These calculated values have been blurred a little, so none is exact.

For Cc Cu2GeSe3(010) on F-43m AlSb(110), we find the approximate r2SCAN+rVV10 with HSE06 band edges hole barrier from Cu2GeSe3 into AlSb to be 0.28 eV.
In this work, the ΔΦBn for S in a void of the film (site 1, with 4 Ti, 2 Ge and 1 Si as neighbours) at a contact of amorphous Ti0.62(Si,Ge)0.38 on Si0.5Ge0.5, sample 4 at the approximate HSE06 with spin–orbit coupling level is 0.0 eV.
Approximate PBE0 puts the association energy for C(O)⁺⁴ + C(O)⁺⁴ → (C(O)-C(O))⁺⁸ (> 0 is attractive) for the C(O)-C(O) associate in HZO (HfZrO4) (Pc, alloy in an ordered configuration) (remark: the host may rearrange around C_O–C_O(+8); C_O–C_O(+8) may not be converged; the host may rearrange around C_O(+4); a level of C_O–C_O may be missing) at about -0.56 eV.
Question: For the Si(Y)-O(i) associate in cubic yttrium oxide (remark: the host may rearrange around Si_Y–O_i(0)), what is the association energy for neutral pair from neutral constituents (> 0 is attractive) in approximate HSE06? Answer: about 2.52 eV.
For PtSeTe on MoSe2 (remark: this method failed a lab check: barrier for holes), the hole barrier from MoSe2 into PtSeTe expected from approximate r2SCAN+rVV10 with HSE06 band edges is -0.7 eV.
Turning to chlorine in copper at 650 K, the approximate r2SCAN segregation energy at the most favorable site amounts to -1.58 eV.
Q: What is the approximate r2SCAN hole barrier from Ge into Si for the interface between Ge and the Si(001) substrate? A: 0.79 eV.
In the case of interfacial P-site Se in the In0.5Al0.5P/In0.5Ga0.5P(001) heterostructure (1.55×10¹⁴/cm²), the energy difference (P site in the 3rd atomic plane of In0.5Ga0.5P minus main interface site) from approximate r2SCAN is about -0.01 eV.
Entry for the Mn-on-Al or Mn-on-Ga substitutional defect at the interface of Al0.25Ga0.75N on (0001) GaN (2.85×10¹⁴/cm²): approximate HSE06 E_seg (relative to bulk GaN) = 0.07 eV.
System: TaB(010)/AgGaSe2(110) (remark: this method failed a lab check: work of separation); functional: approximate r2SCAN+rVV10; ideal work of separation (W_sep): 2.8 J/m².
Modelling the arsenic dopant replacing silicon at site 1 of atomic plane 3 (coordinated by 4 Si) at the interface between silicon and amorphous Ti0.33Si0.67, sample 2 with approximate HSE06 with spin–orbit coupling, one finds that the ΔΦBn is about -0.6 eV.
The approximate r2SCAN+rVV10 number for the ideal work of separation (W_sep) of Ti2AlN(0001)/AgTaF6(001) (remark: this method failed a lab check: work of separation) is about 1.69 J/m².
For In substituting for Ge or Si at the Si/Si0.75Ge0.25(001) interface (1.66×10¹⁴/cm²) (remark: the alloy is an ordered stand-in), the interface segregation energy E_seg with respect to bulk Si expected from approximate HSE06 is about -0.17 eV.
Our approximate r2SCAN estimate of the migration barrier along [0 0 1] for interstitial aluminum diffusion in disilicon dinitride oxide (Si2N2O) (Cmc21, orthorhombic, q=+3) is about 0.3 eV.
If approximate HSE06 is used for the Be(Si)-P(C) associate in 4H-silicon carbide, the resulting transition level ε(0/-1) measured down from the CBM is 2.33 eV.
